Every entry in this file is a machine-learned estimate of what the listed functional would return, not a calculated or measured result. Some random noise has been added.

For reference, the estimated HSE06 sequential binding energy (energy with which the preformed neutral cluster holds one further neutral interstitial) for the defect in elemental silicon made by adding interstitial W to a single Zn2V defect is 2.7 eV.
Based on estimated HSE06, the binding energy Eb (energy cost of separating the pair) for neutral defects for a H–W defect pair (HSi–WSi) in Si is estimated at 2.1 eV.
Estimated HSE06 | Co(i)–Zn(i) in germanium | binding energy (energy released on pairing) for neutral pair from neutral constituents | about 1.0 eV
Checked the estimated HSE06 pairing energy (> 0 is attractive) for neutral defects for substitutional vanadium neighboring a Ru interstitial defect in diamond cubic Si (Fd-3m) and got 1.4 eV.
The estimated HSE06 result for the binding energy of the added interstitial of the complex formed when an interstitial F atom joins the Al2V complex in diamond-cubic germanium (remark: all defects neutral) is 3.43 eV.
With the estimated HSE06 functional, the sequential binding energy (energy with which the preformed neutral cluster holds one further neutral interstitial) for the defect in germanium made by adding one Zr atom in an interstitial position to a vacancy with one Al on neighbouring lattice sites works out to 2.6 eV.
At the estimated HSE06 level, the attachment energy (one extra neutral interstitial joining a neutral cluster, positive if bound) for the complex formed when an extra Pt atom between lattice sites joins a vacancy decorated with one Sb on adjacent substitutional sites in diamond cubic Si (Fd-3m) is about 4.1 eV.
The binding energy for neutral pair from neutral constituents (positive = bound) that estimated HSE06 assigns to Bi on Ge's site next to N on Ge's site in diamond-cubic Ge (Fd-3m) is 1.57 eV.
In the case of a Sb–Mn defect pair (Sb_Si–Mn_i) in zinc-blende Si0.5Ge0.5 (ordered alloy phase), the pairing energy (neutral defects, > 0 is attractive) from estimated HSE06 is 0.03 eV.
For the Na–Cd complex (Na_{Ge}–Cd_{Ge}) in diamond-cubic germanium (Fd-3m, #227), estimated HSE06 gives the binding energy (positive if they attract) (between neutral defects) as 1.9 eV.
Estimated HSE06 puts the Eb (neutral defects, isolated defects minus complex) for a Na(Si)-Sb(Si) pair in zinc-blende SiGe (ordered arrangement of the alloy atoms) at 1.3 eV.
Estimated HSE06 puts the pairing energy (neutral defects, > 0 is attractive) for the complex formed by P replacing Ge and W replacing Ge in zincblende SiGe (F-43m, modeled as an ordered alloy) at 1.3 eV.
Estimated HSE06 binding energy (positive if they attract) (between neutral defects) for the Nb_Ge–P_Ge complex in zinc-blende SiGe (No. 216, ordered alloy phase): about 0.65 eV.
